Surrogate-model predictions

{"compound": "PdS2(001)/BaTe(100) stack", "method": "ML-predicted r2SCAN+rVV10", "work of separation [J/m²]": 0.39}
{"compound": "Sr(001) bonded to C(0001) (graphite structure)", "method": "ML-predicted r2SCAN+rVV10", "remark": "this method failed its lab check", "work of separation [J/m²]": 0.68}
{"compound": "InP(111)B/ZnTe(111)A stack", "method": "ML-predicted r2SCAN+rVV10", "work of separation [J/m²]": 1.97}
{"compound": "MgB2(10-11)/cubic C(110) stack", "method": "ML-predicted r2SCAN+rVV10", "remark": "this method failed a lab check: work of separation", "work of separation [J/m²]": 3.35}
{"compound": "P6/mmm LaCu2(10-11) on Pnma HfSi(210)", "method": "ML-predicted r2SCAN+rVV10", "work of separation [J/m²]": 2.31}
{"compound": "Fe3Si(111)/K2PtCl6(111) stack", "method": "ML-predicted r2SCAN+rVV10", "remark": "this method failed a lab check: work of separation", "work of separation [J/m²]": 1.44}
{"compound": "Fm-3m HfB12(110) on R-3m LiPb(10-11)", "method": "ML-predicted r2SCAN+rVV10", "work of separation [J/m²]": 2.43}
{"compound": "Y(0001) bonded to MgO(110) (rock salt type)", "method": "ML-predicted r2SCAN+rVV10", "remark": "this method failed a lab check: a work of adhesion's change between two substrates", "work of separation [J/m²]": 2.32}
{"compound": "Y(0001) bonded to BeAl2O4(101) (olivine type)", "method": "ML-predicted r2SCAN+rVV10", "remark": "this method failed a lab check: a work of adhesion's change between two substrates", "work of separation [J/m²]": 2.16}
{"compound": "PtSn(10-10)/Pt2Si(101) stack", "method": "ML-predicted r2SCAN+rVV10", "work of separation [J/m²]": 1.84}
{"compound": "PdSb2(111)/ZrCl2(0001) stack", "method": "ML-predicted r2SCAN+rVV10", "remark": "this method failed a lab check: work of separation", "work of separation [J/m²]": 0.29}
{"compound": "Rh2P(100)/Ir(111) stack", "method": "ML-predicted r2SCAN+rVV10", "work of separation [J/m²]": 4.91}
{"compound": "Pt2Si(101)/Pd(111) stack", "method": "ML-predicted r2SCAN+rVV10", "work of separation [J/m²]": 3.16}
{"compound": "C2/m MnPS3(001) on P-3m1 SrMg2N2(0001)", "method": "ML-predicted r2SCAN+rVV10", "work of separation [J/m²]": 0.61}
{"compound": "CoAl(110) bonded to CeO2(111) (fluorite type)", "method": "ML-predicted r2SCAN+rVV10", "remark": "this method failed a lab check: a work of adhesion's change between two substrates", "work of separation [J/m²]": 1.88}
{"compound": "Ta2B(001)/WSe2(0001) stack", "method": "ML-predicted r2SCAN+rVV10", "remark": "this method failed a lab check: work of separation", "work of separation [J/m²]": 1.21}